Machine-learning estimates, not calculations

CaF2 [Fm-3m], Cl on F's site next to interstitial O by estimated HSE => E$_b$ (isolated defects minus complex) for (Cl$_{\mathrm{F}}$–O$_{\mathrm{i}}$)′ from Cl$_{\mathrm{F}}^{×}$ + O$_{\mathrm{i}}$′ 0.6 eV
GaN, F$_{\mathrm{N}}$–Be$_{\mathrm{i}}$ center by estimated HSE => E$_b$ (isolated defects minus complex) for (F$_{\mathrm{N}}$–Be$_{\mathrm{i}}$)$^{••••}$ from F$_{\mathrm{N}}^{••}$ + Be$_{\mathrm{i}}^{••}$ -1.8 eV